Estimated by a model fitted to DFT

We ran ML-predicted r2SCAN+rVV10 on a LaRh(010)/ZnCr2O4(110) junction (remark: this method failed a lab check: work of separation) and found that its interfacial work of separation is 2.11 J/m².
When a NbGe2(10-10)/TaN(10-10) (P-6m2) junction is calculated with ML-predicted r2SCAN+rVV10, the interfacial work of separation is 1.97 J/m².
When a ThRh3(110)/SrZrN2(10-14) junction is calculated with ML-predicted r2SCAN+rVV10 (remark: this method failed a lab check: work of separation), the interfacial work of separation is 2.24 J/m².
We ran ML-predicted r2SCAN+rVV10 on R-3m Bi3Se4(0001) on Cc Cu2SiS3(010) (remark: this method failed a lab check: work of separation) and found that its interfacial work of separation is 0.27 J/m².
When a Ti3AlC(100)/Ca2ZnN2(001) junction is calculated with ML-predicted r2SCAN+rVV10 (remark: this method failed a lab check: work of separation), the interfacial work of separation is 2.04 J/m².
We ran ML-predicted r2SCAN+rVV10 on a NdPdBi(100)/AgInO2(01-12) junction and found that its interfacial work of separation is 1.62 J/m².
We ran ML-predicted r2SCAN+rVV10 on Fm-3m LaTe(100) on P-3m1 Sc2C(01-11) and found that its interfacial work of separation is 1.09 J/m².
When a CsPbCl3(100)/Na2S(111) junction is calculated with ML-predicted r2SCAN+rVV10, the interfacial work of separation is 0.46 J/m².
When a BaNb7O9(001)/Ca4Al6O13(100) junction is calculated with ML-predicted r2SCAN+rVV10 (remark: this method failed a lab check: work of separation), the interfacial work of separation is 1.83 J/m².
We ran ML-predicted r2SCAN+rVV10 on Pm-3m LaSn3(100) on R-3m Tl2O(0001) (remark: this method failed a lab check: work of separation) and found that its interfacial work of separation is 0.8 J/m².
We ran ML-predicted r2SCAN+rVV10 on an YCu5(10-10)/LaCu2(10-11) junction and found that its interfacial work of separation is 2.39 J/m².
We ran ML-predicted r2SCAN+rVV10 on Pm-3m ScPt(110) on Cmcm BaZnOS(110) (remark: this method failed a lab check: work of separation) and found that its interfacial work of separation is 2.03 J/m².
When P63/mmc MoTe2(0001) on Fm-3m NaF(100) is calculated with ML-predicted r2SCAN+rVV10, the interfacial work of separation is 0.25 J/m².
When a HfW2(111)/CdCl2(0001) junction is calculated with ML-predicted r2SCAN+rVV10 (remark: this method failed a lab check: work of separation), the interfacial work of separation is 1.08 J/m².
We ran ML-predicted r2SCAN+rVV10 on a Pr2O2S(0001)/BaH2(001) junction and found that its interfacial work of separation is 0.88 J/m².
When a Sb2Te(0001)/HfS2(0001) junction is calculated with ML-predicted r2SCAN+rVV10 (remark: this method failed a lab check: work of separation), the interfacial work of separation is 0.28 J/m².
We ran ML-predicted r2SCAN+rVV10 on Pm-3m TmIn3(110) on I-42d AgAlTe2(101) (remark: this method failed a lab check: work of separation) and found that its interfacial work of separation is 1.2 J/m².
When Pm-3m Pd3Sn(111) on Fm-3m NiSi2(111) is calculated with ML-predicted r2SCAN+rVV10, the interfacial work of separation is 2.69 J/m².
We ran ML-predicted r2SCAN+rVV10 on the Mo(110)/Si-terminated RuSi(111) interface (remark: this method has passed no lab check, and failed one on pairs that react) and found that its interfacial work of separation is 4.26 J/m².
We ran ML-predicted r2SCAN+rVV10 on an YMg(111)/Y2C(0001) junction and found that its interfacial work of separation is 1.59 J/m².
When the Ni(001)/SrMoO4(001) interface is calculated with ML-predicted r2SCAN+rVV10 (remark: this method failed a lab check: a work of adhesion's change between two substrates), the interfacial work of separation is 1.15 J/m².
We ran ML-predicted r2SCAN+rVV10 on a Bi2O2Se(101)/BiCuS2(001) junction and found that its interfacial work of separation is 0.51 J/m².
When the Ce(001)/NiSi(011) interface is calculated with ML-predicted r2SCAN+rVV10 (remark: this method has passed no lab check, and failed one on pairs that react), the interfacial work of separation is 3.34 J/m².
We ran ML-predicted r2SCAN+rVV10 on a Cu3Sn(100)/Si(110) junction (remark: this method failed a lab check: work of separation) and found that its interfacial work of separation is 2.3 J/m².
When the Pt(111)/Si-terminated Mo3Si(110) interface is calculated with ML-predicted r2SCAN+rVV10 (remark: this method has passed no lab check, and failed one on pairs that react), the interfacial work of separation is 4.63 J/m².
We ran ML-predicted r2SCAN+rVV10 on a Ti3AlN(100)/Ni3Sn4(001) junction and found that its interfacial work of separation is 3.09 J/m².
We ran ML-predicted r2SCAN+rVV10 on a CoSi(100)/PbSe(111) junction (remark: this method failed a lab check: work of separation) and found that its interfacial work of separation is 1.02 J/m².
We ran ML-predicted r2SCAN+rVV10 on Fm-3m Rb2O(110) on Pnma CaZrO3(100) and found that its interfacial work of separation is 1.12 J/m².
We ran ML-predicted r2SCAN+rVV10 on a Sb(0001)/YAg(110) junction and found that its interfacial work of separation is 1.42 J/m².
We ran ML-predicted r2SCAN+rVV10 on a Pr2O2Te(101)/RbLuO2(0001) junction and found that its interfacial work of separation is 0.5 J/m².
We ran ML-predicted r2SCAN+rVV10 on the Pt(111)/Y2SiO5(001) interface (remark: this method failed a lab check: a work of adhesion's change between two substrates) and found that its interfacial work of separation is 1.19 J/m².
We ran ML-predicted r2SCAN+rVV10 on a MoP(0001)/IrGe4(0001) junction and found that its interfacial work of separation is 4.01 J/m².